Output of a DFT surrogate for known or invented materials (not first-principles results).

compound, symmetry, method, E_f [eV atom⁻¹]
HfPd4Au5, "P-1, no. 2", ML-DFT-r2SCAN, -0.38
Ca9B2C4Cl8, R3, ML-DFT-r2SCAN, -1.68
Ni8Al2As, "I4/mmm, no. 139", ML-DFT-r2SCAN, -0.34
Hf(GeO3)2, "P21/c, no. 14", ML-DFT-r2SCAN, -2.43
Sr5Sc5Si2, "C2/m, no. 12", ML-DFT-r2SCAN, -0.15
Zn34Si7PPd16, "I41/a, no. 88", ML-DFT-r2SCAN, -0.34
Sr2GaBiSb, Pmmn, ML-r2SCAN+rVV10, -0.85
CuZn3, "Amm2, no. 38", ML-DFT-PBEsol, -0.09